Surrogate-model predictions

## tetragonal strontium titanate, complex of As at the Ti position and Zr at the Ti position
surrogate HSE06 results
Eb (neutral defects, positive if bound): -0.09 eV

## monoclinic gallium oxide, complex of Ge at the Ga position and interstitial vanadium
ML-HSE06 results
Eb (Ge_Ga[1+] + vanadium_i[0] ⇌ (Ge_Ga-vanadium_i)[1+], positive if bound): 0.07 eV

## wurtzite gallium nitride (space group P6_3mc, No. 186), complex of Cl at the N position and La at the Ga position
ML-HSE06 results
Eb (Cl_N[0] + La_Ga[0] ⇌ (Cl_N-La_Ga)[0], positive if bound): 0.28 eV

## ferroelectric orthorhombic hafnium oxide, complex of Sn at the Hf position and Ta at the Hf position
ML-estimated HSE06 results
Eb (Sn_Hf[2−] + Ta_Hf[2−] ⇌ (Sn_Hf-Ta_Hf)[4−], positive if bound): -0.18 eV

## zinc-blende GaAs (space group F-43m), Na on Ga's site next to Se on As's site
estimated HSE06 results
Eb (neutral defects, positive if bound): 2.11 eV

## β-silicon nitride, complex of Mg at the Si position and interstitial Li
surrogate HSE06 results
Eb (Mg_Si[2−] + Li_i[1+] ⇌ (Mg_Si-Li_i)[1−], positive if bound): 1.65 eV

## 4H-silicon carbide (space group P6_3mc, No. 186), complex of B at the Si position and Sn at the Si position
ML-estimated HSE06 results
Eb (neutral defects, positive if bound): 0.24 eV

## 2H-molybdenum disulfide, complex of antisite Mo on the S sublattice and Si at the S position
surrogate HSE06 results
Eb (Mo_S[1+] + Si_S[0] ⇌ (Mo_S-Si_S)[1+], positive if bound): 0.58 eV

## quartz (silica) (space group P3_221, No. 154), complex of Ag at the Si position and Zr at the Si position
surrogate HSE06 results
Eb (Ag_Si[2−] + Zr_Si[0] ⇌ (Ag_Si-Zr_Si)[2−], positive if bound): 0.4 eV

## monoclinic zirconia, complex of Al at the Zr position and As at the O position
estimated HSE06 results
Eb (EF = Ev + Eg/2, positive if bound): 1.67 eV

## bixbyite In2O3 (space group Ia-3), As on O's site next to Zn on In's site
surrogate HSE06 results
Eb (Fermi level at the host's own trapped hole's level, positive if bound): 2.32 eV

## α-quartz GeO2 (space group P3121), Si on Ge's site next to Sr on Ge's site
ML-HSE06 results
Eb (Si_Ge[0] + Sr_Ge[1−] ⇌ (Si_Ge-Sr_Ge)[1−], positive if bound): 0.51 eV

## sapphire (alumina), complex of As at the O position and C at the Al position
ML-predicted HSE06 results
Eb (As_O[1−] + C_Al[2−] ⇌ (As_O-C_Al)[3−], positive if bound): 2.19 eV

## monoclinic IGZO (InGaZnO4) (space group P2/m, No. 10), complex of Ge at the Ga position and antisite In on the O sublattice, an ordered alloy
ML-predicted HSE06 results
Eb (neutral defects, positive if bound): 1.65 eV

## zinc-blende SiGe (space group F-43m), Pd on Si's site next to interstitial Ge, an ordered alloy
ML-HSE06 results
Eb (Pd_Si[1−] + Ge_i[0] ⇌ (Pd_Si-Ge_i)[1−], positive if bound): 1 eV

## anatase titanium dioxide, complex of N at the O position and Zn at the Ti position
ML-predicted HSE06 results
Eb (N_O[5+] + Zn_Ti[2−] ⇌ (N_O-Zn_Ti)[3+], positive if bound): 2.01 eV

## cubic magnesium oxide (MgO) (space group Fm-3m, No. 225), complex of S at the O position and interstitial Li
ML-predicted HSE06 results
Eb (neutral defects, positive if bound): 0.11 eV

## monoclinic HZO (HfZrO4) (space group Pc, No. 7), complex of N at the O position and Te at the O position, an ordered alloy
ML-estimated HSE06 results
Eb (neutral defects, positive if bound): 0.67 eV

## cubic cuprous oxide (Cu2O) (space group Pn-3m, No. 224), complex of Hf at the Cu position and a Cu vacancy
ML-estimated HSE06 results
Eb (Hf_Cu[1+] + V_Cu[1−] ⇌ (Hf_Cu-V_Cu)[0], positive if bound): 0.96 eV

## cubic BAs (space group F-43m), Fe on B's site next to N on As's site
surrogate HSE06 results
Eb (Fe_B[1−] + N_As[0] ⇌ (Fe_B-N_As)[1−], positive if bound): 1.2 eV